tetragonal ordered In0.5Al0.5P (space group #122), Mg_{In} / ML-HSE06 (remark: further charges may be stable) / ε(0/1-) − E_v: 0.0 eV
monoclinic CsGaP (space group #12), P_{i} / ML-HSE06 (remark: further charges may be stable) / ε(0/1-) − E_v: 0.5 eV
orthorhombic TiO2 (titania) (space group #60), Al_{Ti} / ML-r²SCAN with HSE06 band edges (remark: further charges may be stable) / ε(0/1-) − E_v: 0.8 eV
monoclinic AsH17C10N2O5 (space group #9), Pb_{H} / ML-r²SCAN+rVV10 with HSE06 band edges (remark: further charges may be stable) / ε(0/1-) − E_v: 3.3 eV
Na2PtO2 (space group Immm), C on O's site / ML-r²SCAN with HSE06 band edges (remark: further charges may be stable) / ε(0/1-) − E_v: 2.2 eV
orthorhombic BaAu2SnSe4 (space group #20), V_{Ba} / ML-r²SCAN+rVV10 with HSE06 band edges (remark: further charges may be stable) / ε(0/1-) − E_v: 0.1 eV
Ti2FePtSb2 (space group I-42d), Ge on Sb's site / ML-r²SCAN with HSE06 band edges (remark: further charges may be stable) / ε(0/1-) − E_v: 0.1 eV
monoclinic GaTaO4 (gallium tantalate) (space group #13), W_{Ta} / ML-r²SCAN with HSE06 band edges (remark: further charges may be stable) / ε(0/1-) − E_v: 4.4 eV